Neural-network predictions for real and hypothetical materials (not simulated directly)

When niobium ruthenium arsenide (NbRuAs) in F-43m is calculated with ML-r²SCAN, the CBM effective mass is 0.30 m₀. When calcium titanium arsenide (Ca4TiAs4) in P-43n is calculated with ML-r²SCAN, the CBM effective mass is 2.75 m₀. We ran ML-r²SCAN on AsAgF4 in I41/amd and found that its CBM effective mass is 1.26 m₀. When C14H16N4O3 in P-1 is calculated with ML-r2SCAN+rVV10, the CBM effective mass is 8.1 m₀. We ran ML-r2SCAN+rVV10 on RbGdCdSb2S6 in Cmcm and found that its CBM effective mass is 0.41 m₀. When C18H17NO3S in P-1 is calculated with ML-r2SCAN+rVV10, the CBM effective mass is 8.1 m₀. We ran ML-r²SCAN on Ca2Tl2ZnO2Se2 in P-1 and found that its CBM effective mass is 0.47 m₀. When LiGe3Se5 in P1 is calculated with ML-HSE06 with spin-orbit coupling where it matters, over all directions, the CBM effective mass is 0.70 m₀. When lithium potassium neptunium oxide (Li2KNpO4) in C2/m is calculated with ML-r²SCAN, the CBM effective mass is 10.8 m₀. When La10MgSn7O30 in P3 is calculated with ML-r²SCAN, the CBM effective mass is 0.52 m₀. We ran ML-r2SCAN+U on copper mercury oxide (Cu2HgO4) in I41/a and found that its CBM effective mass is 1.41 m₀. When Sr3GeBPH7 in Imm2 is calculated with ML-r2SCAN+rVV10, the CBM effective mass is 0.62 m₀. We ran ML-r²SCAN on indium tin fluoride (InSnF5) in Immm and found that its CBM effective mass is 0.68 m₀. We ran ML-r2SCAN+rVV10 on FrPaS3 in Pm-3m and found that its CBM effective mass is 4.5 m₀. We ran ML-r²SCAN on the La-Ta-Pt-Sn compound LaTaPt2Sn2 in Pmn21 and found that its CBM effective mass is 0.78 m₀. We ran ML-r²SCAN on rubidium barium neptunium oxide (Rb2BaNp2O7) in I4/mmm and found that its CBM effective mass is 5.5 m₀. When Ba2Cd22As7I21Cl6 in P-1 is calculated with ML-r2SCAN+rVV10, the CBM effective mass is 0.264 m₀. When potassium lithium zinc selenide (KLiZnSe2) in I-4m2 is calculated with ML-r2SCAN+rVV10, the CBM effective mass is 0.228 m₀. We ran ML-r2SCAN+rVV10 on C10H8AgN3Ni2 in P2/c and found that its CBM effective mass is 2.48 m₀. We ran ML-r2SCAN+rVV10 on rubidium copper gold iodide (Rb2CuAuI6) in C2/m and found that its CBM effective mass is 0.37 m₀. When Tl2NaNbOF5 in I4mm is calculated with ML-r²SCAN, the CBM effective mass is 2.51 m₀. We ran ML-r2SCAN+rVV10 on Cs4K4Sn4TeSe4S7 in Cmcm and found that its CBM effective mass is 0.51 m₀. We ran ML-r2SCAN+rVV10 on Ni3Ge24H26Cl6O3 in Imm2 and found that its CBM effective mass is 1.76 m₀. When strontium manganese tungsten oxide (Sr2MnWO6) in Fm-3m is calculated with ML-r2SCAN+U, the CBM effective mass is 1.93 m₀.